Formula & Space group & Theory & B/G \\
\hline
Ba₂RhGe & R3m, no. 160 & ML-r2SCAN+rVV10 & 4.21 \\
VCoAg & P6₃/mmc, no. 194 & ML-r2SCAN & 2.57 \\
Ba₇Ti₆Al₆Pd₄O₃₆ & P1̄, no. 2 & ML-r2SCAN & 1.93 \\
PaSc3Os4 & P4/mmm & ML-r2SCAN & 2.47 \\
Y2Mg2Ni & I4/mmm & ML-r2SCAN & 1.91 \\
MgV4O8F4 & P1 & ML-r2SCAN+U & 1.33 \\
TaMn2B4 & Immm & ML-r2SCAN & 1.184 \\
ScCo₂Ga₃ & P6/mmm, no. 191 & ML-r2SCAN & 1.77 \\